Surrogate-model predictions

At the surrogate r²SCAN+rVV10 level, Cmcm Nb2B3(010) on P-4m2 InGaP2(100) [zincblende (110)] (remark: this method failed a lab check: work of separation) shows a work of separation per unit area of 2.73 J m-2.

According to surrogate r²SCAN+rVV10, Fd-3m YIr2(110) on P4/mmm TiAlN2(001) [rock salt (100)] has a work of separation per unit area of 3.19 J m-2.

At the surrogate r²SCAN+rVV10 level, P63/mmc Zr(0001) on Cmcm Zr3AlN(001) shows a work of separation per unit area of 3.67 J m-2.

According to surrogate r²SCAN+rVV10, Co2AlSi2 (0001)/magnesium bromide (0001) (remark: this method failed a lab check: work of separation) has a work of separation per unit area of 0.27 J m-2.

At the surrogate r²SCAN+rVV10 level, Immm K2PtS2(011) on Pmc21 InGaN2(100) [wurtzite (11-20)] shows a work of separation per unit area of 0.7 J m-2.

According to surrogate r²SCAN+rVV10, P63/mmc Ti3Al(0001) on C2/c Ta2O5(100) (remark: this method failed a lab check: work of separation) has a work of separation per unit area of 2.93 J m-2.

At the surrogate r²SCAN+rVV10 level, lithium (100)/yttrium dititanate (100) (remark: this method failed a lab check: work of separation) shows a work of separation per unit area of 1.66 J m-2.

At the surrogate r²SCAN+rVV10 level, nickel monoaluminide (110) bonded to dititanium nitride (101) (remark: this method has passed no lab check, and failed one on pairs that react) shows an interface separation energy of 2.76 J m-2.

At the surrogate r²SCAN+rVV10 level, Fm-3m VN(100) on P-6m2 TaN(10-10) shows a work of separation per unit area of 3.19 J m-2.

According to surrogate r²SCAN+rVV10, C2/c Li3TaO4(001) on I-4 Cu2ZnGeTe4(100) has a work of separation per unit area of 0.28 J m-2.

According to surrogate r²SCAN+rVV10, scandium digermanide (021)/ZrW2 (110) has a work of separation per unit area of 4.1 J m-2.

According to surrogate r²SCAN+rVV10, SrAg5 (10-10)/magnesium tetraboride (001) (remark: this method failed a lab check: work of separation) has a work of separation per unit area of 2.71 J m-2.